Estimated by a model fitted to DFT

ML-r2SCAN+rVV10 predicts that tetragonal CuInSe2(110) with a cubic YNiBi(110) overlayer has a work of separation per unit area of 1.33 J/m2. ML-r2SCAN+rVV10 gives TiO2(110) (P4_2/mnm) with an orthorhombic NaAlF4(010) overlayer a work of separation per unit area of 0.32 J/m2. ML-r2SCAN+rVV10 gives orthorhombic BaAu2P4(011) with a tetragonal Nb4O5(201) overlayer (remark: this method failed a lab check: work of separation) a work of separation per unit area of 1.89 J/m2. ML-r2SCAN+rVV10 predicts that Pm-3m ErMg(111) on Fm-3m Au(111) has a work of separation per unit area of 3.27 J/m2. ML-r2SCAN+rVV10 predicts that Im-3m Nb(110) on I-42d MgGeAs2(001) (remark: this method failed a lab check: work of separation) has a work of separation per unit area of 2.8 J/m2. ML-r2SCAN+rVV10 gives hexagonal Hf(10-11) with a tetragonal Nb5Si3(110) overlayer a work of separation per unit area of 4.04 J/m2. ML-r2SCAN+rVV10 gives P6/mmm BaAg5(10-10) on Fdd2 Y3Ge5(010) a work of separation per unit area of 1.48 J/m2. ML-r2SCAN+rVV10 gives P-6m2 WN(10-12) on P-43m Cu3TaSe4(100) (remark: this method failed a lab check: work of separation) a work of separation per unit area of 1.6 J/m2. ML-r2SCAN+rVV10 predicts that hexagonal WS2(0001) with a C15 NdPt2(111) overlayer (remark: this method failed a lab check: work of separation) has a work of separation per unit area of 1.27 J/m2. ML-r2SCAN+rVV10 predicts that rhombohedral CaUO4(01-12) with a rock-salt NdTe(100) overlayer (remark: this method failed a lab check: work of separation) has a work of separation per unit area of 1.34 J/m2. ML-r2SCAN+rVV10 gives cubic Ge(111) with a tetragonal TiAlN2(001) [rock salt (100)] overlayer (remark: this method failed a lab check: work of separation) a work of separation per unit area of 1.99 J/m2. ML-r2SCAN+rVV10 gives hexagonal Ti(10-10) with a cubic SrHg(110) overlayer a work of separation per unit area of 2.05 J/m2. ML-r2SCAN+rVV10 predicts that I4/mcm Ir3Si(001) on R-3m CaCN2(01-12) (remark: this method failed a lab check: work of separation) has a work of separation per unit area of 1.05 J/m2. ML-r2SCAN+rVV10 predicts that a film of V(110) on LiYF4(101) (remark: this method failed a lab check: a work of adhesion's change between two substrates) has an interface separation energy of 0.76 J/m2. ML-r2SCAN+rVV10 predicts that cubic SrTiO3(100) with a hexagonal Pt2Si3(10-10) overlayer (remark: this method failed a lab check: work of separation) has a work of separation per unit area of 1.47 J/m2. ML-r2SCAN+rVV10 predicts that β′-TaRu(111) with a hexagonal MoN(10-11) overlayer has a work of separation per unit area of 4.05 J/m2. ML-r2SCAN+rVV10 gives Im-3m Nb(110) on P-31c Ti6O(10-10) a work of separation per unit area of 4.08 J/m2. ML-r2SCAN+rVV10 predicts that tetragonal Nb5Se4(100) with a cubic ZrN(100) overlayer has a work of separation per unit area of 0.8 J/m2. ML-r2SCAN+rVV10 predicts that zinc-blende ZnTe(111)B with a hexagonal Al5C3N(0001) overlayer has a work of separation per unit area of 0.46 J/m2. ML-r2SCAN+rVV10 predicts that hexagonal AgCoO2(10-10) with a cubic GaAs(110) overlayer has a work of separation per unit area of 0.97 J/m2. ML-r2SCAN+rVV10 predicts that a film of In(101) on TaSi2(10−11) (remark: this method has passed no lab check, and failed one on pairs that react) has an interface separation energy of 1.7 J/m2. ML-r2SCAN+rVV10 predicts that TiO2(110) (P4_2/mnm) with a cubic TiNiSn(110) overlayer has a work of separation per unit area of 1.48 J/m2. ML-r2SCAN+rVV10 gives trigonal Pr2O2S(0001) with a hexagonal NbN(10-10) overlayer (remark: this method failed a lab check: work of separation) a work of separation per unit area of 1.01 J/m2. ML-r2SCAN+rVV10 gives cubic ScAl3(111) with a cubic LaPt2(111) overlayer a work of separation per unit area of 2.97 J/m2. ML-r2SCAN+rVV10 gives a film of K(110) on BaWO4(001) (remark: this method failed a lab check: a work of adhesion's change between two substrates) an interface separation energy of 0.46 J/m2. ML-r2SCAN+rVV10 gives Fm-3m TiN(100) on P63/mmc PdTe(0001) a work of separation per unit area of 1.59 J/m2. ML-r2SCAN+rVV10 predicts that orthorhombic Sb2S3(100) with a L12 VIr3(110) overlayer (remark: this method failed a lab check: work of separation) has a work of separation per unit area of 2.57 J/m2. ML-r2SCAN+rVV10 predicts that a film of Cu3Au(111) on TiB(101) (remark: this method has passed no lab check, and failed one on pairs that react) has an interface separation energy of 3.01 J/m2. ML-r2SCAN+rVV10 predicts that AlB2-type YSi2(11-20) with an orthorhombic IrGe(101) overlayer has a work of separation per unit area of 2.48 J/m2. ML-r2SCAN+rVV10 predicts that P2/c GdTaO4(001) on P-1 HfZrO4(001) [baddeleyite (001)] has a work of separation per unit area of 2.78 J/m2. ML-r2SCAN+rVV10 gives P63/mmc Sr(0001) on Pnma YF3(101) (remark: this method failed a lab check: work of separation) a work of separation per unit area of 0.69 J/m2. ML-r2SCAN+rVV10 gives Fm-3m VN(100) on Fm-3m InTe(100) a work of separation per unit area of 0.77 J/m2.